Estimates for ideal, clean interfaces

Compound  Method  Remark  Work of separation [J/m²]
Ta$_2$O$_5$ (100) with a CuSe$_2$ (010) overlayer  ML-r2SCAN+rVV10  this method failed a lab check: work of separation  0.5
cubic C (111) with a TbZn (111) overlayer  ML-r2SCAN+rVV10  this method failed a lab check: work of separation  4.5
P42/mnm RuO2(110) on P63/mmc Mg(10-11)  ML-r2SCAN+rVV10  -  3.5
Fm-3m VH2(111) on F-43m CuI(111)A  ML-r2SCAN+rVV10  this method failed a lab check: work of separation  0.5
I-4 ZnGa2Te4(100) on Fm-3m AgBr(100)  ML-r2SCAN+rVV10  -  0.4
BaSiF$_6$ (10$\bar{1}$0) with a Li (100) overlayer  ML-r2SCAN+rVV10  this method failed a lab check: work of separation  0.6
tetragonal BaTiO$_3$ (110) with a Nb (110) overlayer  ML-r2SCAN+rVV10  this method failed a lab check: work of separation  2.1
Bi$_2$Ir$_2$O$_7$ (100) with a CuSe$_2$ (010) overlayer  ML-r2SCAN+rVV10  -  0.7
CoAl (110) on a Mo-terminated rhombohedral MoB2-type MoB$_2$ (0001) substrate  ML-r2SCAN+rVV10  this method has passed no lab check, and failed one on pairs that react  4.6
PdCu$_3$ (100) with a WB$_2$ (0001) overlayer  ML-r2SCAN+rVV10  -  4.6
Pnnm CaBr2(110) on F-43m ZnTe(110)  ML-r2SCAN+rVV10  -  0.3
Ca$_3$SiO (110) with an InGaO$_3$ (0001) overlayer  ML-r2SCAN+rVV10  -  2